Estimates for ideal, clean interfaces

{"compound": "Nb2GaC(0001) on top of ScAlN2(010) [wurtzite (10-10)]", "method": "ML-estimated r²SCAN+rVV10", "remark": "this method failed a lab check: work of separation", "ideal work of separation (W_sep) [J/m^2]": 2.5}
{"compound": "P6/mmm TaB2(0001) on I-42d CuInS2(101)", "method": "ML-estimated r²SCAN+rVV10", "remark": "this method failed a lab check: work of separation", "ideal work of separation (W_sep) [J/m^2]": 3.2}
{"compound": "I4/mmm TiGa3(001) on I4/mmm Bi2O2Se(101)", "method": "ML-estimated r²SCAN+rVV10", "remark": "this method failed a lab check: work of separation", "ideal work of separation (W_sep) [J/m^2]": 1.6}
{"compound": "ScGe(001) on top of CsCuO(100)", "method": "ML-estimated r²SCAN+rVV10", "remark": "this method failed a lab check: work of separation", "ideal work of separation (W_sep) [J/m^2]": 1.1}
{"compound": "Co2MnSn(110) on top of ZrAl3(101)", "method": "ML-estimated r²SCAN+rVV10", "ideal work of separation (W_sep) [J/m^2]": 3.1}
{"compound": "Fm-3m PbS(100) on F-43m ZrCoBi(100)", "method": "ML-estimated r²SCAN+rVV10", "ideal work of separation (W_sep) [J/m^2]": 1.8}
{"compound": "ScAl3(100) on top of TaO2(100)", "method": "ML-estimated r²SCAN+rVV10", "ideal work of separation (W_sep) [J/m^2]": 1.7}
{"compound": "P-3m1 La2O3(0001) on I4/mmm Bi2O2Te(101)", "method": "ML-estimated r²SCAN+rVV10", "ideal work of separation (W_sep) [J/m^2]": 0.5}